Surrogate-model predictions (not simulated directly).

ML-r2SCAN+rVV10 predicts that Pu3Sc2Si3N3Cl4 (P4mm, tetragonal) has an estimated band gap of 0.00 eV.

ML-r2SCAN+rVV10 predicts that a bcc Na (110)/tetragonal CuAl2 (211) junction, coincidence cell 4 (remark: this method failed a lab check) has an ideal work of separation (W_sep) of 1.19 J/m2.

ML-r2SCAN meta-GGA gives the (116) facet of ThPd5Sn2 (I4/mmm, tetragonal) a ΔE_H* (r2SCAN) of -0.41 eV.

ML-r2SCAN with HSE06's shift gives amorphous tantalum yttrium boron silicon oxynitride (Ta0.38Y0.28B0.23Si0.11O0.928N0.672) (remark: a learned potential made the glass; this method failed a lab check) an estimated optical band gap (Tauc) of 3.59 eV.

ML-r2SCAN meta-GGA predicts that CuPt on amorphous Al2O3 (remark: a learned potential made the glass; this method failed a lab check) has an effective metal work function of 4.93 eV.

ML-r2SCAN meta-GGA predicts that LaMn3Al3Zn9Ag5 (P6/mmm, hexagonal) has an intrinsic resistivity at 300 K of 44.0 μΩ·cm.

ML-r2SCAN+rVV10 predicts that the (0001) facet of SrCa2Sn3S6 (P-3m1, trigonal) has an IP of 5.02 eV.

ML-r2SCAN meta-GGA gives MnBeTe2 (Pna21, orthorhombic) an ion-clamped dielectric constant (r²SCAN) of 7.10.

ML-r2SCAN meta-GGA predicts that NiRh4Pt4 (I4/mmm) has an ωp of 5.94 eV.

ML-r2SCAN+rVV10 predicts that ZrSe3 monolayer on a NiTe2 electrode has a rigid work of separation of 0.35 J/m2.

ML-r2SCAN+rVV10 gives Ca2YbBiBr3 (P63mc, hexagonal) a me* of 0.49 m_e.

ML-r2SCAN meta-GGA gives the (20-1) facet of strontium oxide (C2/c, monoclinic) an IP of 3.68 eV.

ML-r2SCAN+U predicts that Rb2CoCl5 (P4/mmm, tetragonal) has a G of 8.2 GPa.

ML-HSE06 hybrid DFT predicts that the (211) facet of Rb3AgGe4 (Pmmn, orthorhombic) (from the bulk band edges) has an IP of 2.97 eV.

ML-r2SCAN with HSE06 band edges predicts that Lu3Si5 deposited on GaN (000-1) (remark: this method failed a lab check) has a ΦBn of -0.03 eV.

ML-r2SCAN meta-GGA gives the (10-11) facet of CaAu2Mn3 (P6/mmm, hexagonal) a surface energy γ of 1.18 J/m2.

ML-r2SCAN+rVV10 with HSE06 band edges gives the rhombohedral NaInS2 (10-14)/orthorhombic GeS (100) interface, coincidence cell 2 a valence-band offset (NaInS2 minus GeS) of -1.16 eV.

ML-r2SCAN+rVV10 predicts that the (100) surface of Cs12Rb4Ag8AsP7 (Pm) has an IP of 1.66 eV.

ML-r2SCAN meta-GGA predicts that a-Te0.62Mn0.19Ge0.19 (remark: a learned potential made the glass) has a static relative permittivity εr of 24.2.

ML-r2SCAN meta-GGA gives Ca4MgAg (F-43m) an ωp of 2.58 eV.

ML-r2SCAN with hybrid band edges gives amorphous Ba0.7Si0.3O0.95N0.24 on monolayer MoS2 (remark: a learned potential made the glass; this method failed a lab check) an electron injection barrier of 2.53 eV.

an ML model of a dielectric-dependent hybrid + spin-orbit coupling predicts that the junction between BiLuO3 and KSbO3 on KTaO3(001) (remark: this method failed a lab check) has a valence-band offset (BiLuO3 minus KSbO3) of 1.36 eV.

ML-r2SCAN meta-GGA gives the (101) surface of Cs4KTiWO3F9 (Pm) a surface energy γ of 0.21 J/m2.

ML-r2SCAN+rVV10 gives CsLaTl4I8 (P1, triclinic) an estimated band gap of 2.92 eV.